Values estimated by a neural network for real and hypothetical materials.

We ran ML-r2SCAN+rVV10 on amorphous Ge17Sb27Te56 (remark: a learned potential made the glass) and found that its density is 5.74 g/cm3.
When amorphous Sb21Ag7Se52Y20 is calculated with ML-r2SCAN+rVV10 (remark: a learned potential made the glass), the density is 5.54 g/cm3.
When amorphous 52Ta$_2$O$_5$-42.5WO$_3$-5.5Al$_2$O$_3$ (mol%) is calculated with ML-r2SCAN+rVV10 (remark: a learned potential made the glass), the density is 6.54 g/cm3.
We ran ML-r2SCAN+rVV10 on amorphous 47MgO-34SiO$_2$-19TiO$_2$ (mol%) (remark: a learned potential made the glass) and found that its density is 3.03 g/cm3.
We ran ML-r2SCAN+rVV10 on amorphous 76Nb$_2$O$_5$-24Al$_2$O$_3$ (mol%) (remark: a learned potential made the glass) and found that its density is 4.04 g/cm3.
When Co$_{66}$Fe$_{14}$P$_{13}$Si$_7$ metallic glass is calculated with ML-r2SCAN meta-GGA (remark: a learned potential made the glass), the density is 7.90 g/cm3.
When amorphous 70.1HfO$_2$-15.6Ta$_2$O$_5$-7.8Y$_2$O$_3$-6.5La$_2$O$_3$ (mol%) is calculated with ML-r2SCAN+rVV10 (remark: a learned potential made the glass), the density is 8.35 g/cm3.
When Fe$_{53}$B$_{34}$Ta$_{13}$ metallic glass is calculated with ML-r2SCAN meta-GGA (remark: a learned potential made the glass), the density is 9.16 g/cm3.
When amorphous Y78Ta22 oxide is calculated with ML-r2SCAN+rVV10 (remark: a learned potential made the glass), the density is 6.04 g/cm3.
When amorphous As49Ge21Se26S4 is calculated with ML-r2SCAN+rVV10 (remark: a learned potential made the glass), the density is 4.57 g/cm3.
When amorphous 36.9B$_2$O$_3$-35.4MgO-16.9Al$_2$O$_3$-10.8SiO$_2$ (mol%) is calculated with ML-r2SCAN+rVV10 (remark: a learned potential made the glass), the density is 2.46 g/cm3.
We ran ML-r2SCAN+rVV10 on amorphous Hf95Fe5 oxide (remark: a learned potential made the glass) and found that its density is 9.40 g/cm3.